Q: What does ML-r2SCAN give for In11La3 (Immm)?
A: The interband ε_2 at 2 eV is 25.

Task: estimate the ML-r²SCAN+U result for MnCsF4 (P21/c).
Answer: elastic tensor component C66 22 GPa

Q: What does ML-r2SCAN give for Ga4Cd3O9 (P-1)?
A: The phonon free energy at 200 K is 48 meV per atom.

Q: What does ML-r2SCAN give for Ce5Ag2Sb (Fmm2)?
A: The optical absorption per unit volume of a small spherical particle in water between 700 and 1350 nm is 5.2 μm²/μm³.